To the reader: each result here is what a machine-learned model estimates the named functional would give, not a calculation or measurement. Some random noise has been added.

The work of adhesion (energy per area to part the interface into relaxed surfaces, leaving the impurity where the energy is lower) that ML-DFT (r2SCAN) assigns to an interface holding 8.3 F atoms per square nanometre between ruthenium(0001) and osmium dioxide (110) (remark: not checked against measurements) is 1.1 J m⁻².
The table lists the ML-r2SCAN+rVV10 work of separation (relaxed separated slabs minus the joined interface, per unit area, with the impurity on its preferred side) for palladium(001) bonded to lead fluoride (111) with an amount of Si equivalent to 0.75 ML in between (remark: this method failed a lab check: a work of adhesion's change between two substrates) as 1.43 J m⁻².
The ML-r2SCAN+rVV10 work of separation after relaxation for tin(100) deposited over 2.0e14 H atoms per square centimetre on niobium pentoxide (111) (remark: this method failed a lab check: a work of adhesion's change between two substrates) is 0.61 J m⁻².
For the work of separation of the hafnium(0001)/Hf-terminated hafnium diboride (0001) boundary decorated with an amount of O equivalent to 0.29 ML (remark: not checked against measurements), ML-DFT (r2SCAN) yields 3.41 J m⁻².
In this work, the relaxed separation work for silver(111)/cobalt disilicide (111) with N at a dose of 3.5e14 cm^-2 between film and substrate (remark: this method has passed no lab check, and failed one on pairs that react) at the ML-r2SCAN+rVV10 level is 1.6 J m⁻².
Note that the ML-r2SCAN+rVV10 relaxed adhesion energy (work per area to split the interface, minimized over which surface keeps the impurity) for the indium(101)/Al-terminated Ta$_{2}$AlC(0001) junction incorporating 7.2 C atoms per square nanometre (remark: this method has passed no lab check, and failed one on pairs that react) is 1.1 J m⁻².
We consider tungsten(110)/niobium monoxide (110) with B at an areal density of 6.0 nm^-2 between film and substrate (remark: not checked against measurements), for which the ML-DFT (r2SCAN) work of separation (relaxed, with the impurity staying on whichever surface gives the lower energy) is about 3.68 J m⁻².
In ML-r2SCAN+rVV10, the film-substrate work of separation (including relaxation, with the impurity remaining on the surface where it is more stable) associated with Pt-terminated PtCoO$_{2}$(0001) coated with platinum(111), with 1.3e15 atoms/cm² of F at the boundary (remark: this method has passed no lab check, and failed one on pairs that react) is about 2.1 J m⁻².
Modelling palladium(111) on polar orthorhombic hafnia-type hafnium oxide (110) with H at an areal density of 4.1 nm^-2 where the two meet (remark: this method failed a lab check: a work of adhesion's change between two substrates) with ML-r2SCAN+rVV10, one finds that the relaxed work of separation (impurity left on the energetically preferred surface) is 1.58 J m⁻².
We consider titanium nitride (001) deposited over 7.0e14 B atoms per square centimetre on lanthanum phosphate (010) (remark: this method failed a lab check: a work of adhesion's change between two substrates), for which the ML-r2SCAN+rVV10 relaxed separation work is 0.7 J m⁻².
For silver(001) deposited over an amount of O equivalent to 1.10 ML on magnesium fluoride (100) (remark: not checked against measurements), the ML-DFT (r2SCAN) work of adhesion (energy per area to part the interface into relaxed surfaces, leaving the impurity where the energy is lower) is about 0.40 J m⁻².
The ML-DFT (r2SCAN) work of adhesion (energy per area to part the interface into relaxed surfaces, leaving the impurity where the energy is lower) for indium(101) deposited over 2.3 atoms of C per square nanometre on vanadium carbide (001) (remark: not checked against measurements) is about 0.47 J m⁻².
For tungsten(110) on lanthanum scandate (100) with C at 12.0 atoms per nm² between them (remark: this method failed a lab check: a work of adhesion's change between two substrates), the ML-r2SCAN+rVV10 relaxed adhesion energy (work per area to split the interface, minimized over which surface keeps the impurity) is 1.02 J m⁻².
